Neural-network predictions (not calculations).

We ran ML-r²SCAN + spin-orbit coupling on double perovskite TaLuSr₂O₆ and found that its conduction spin splitting is 0.0 meV.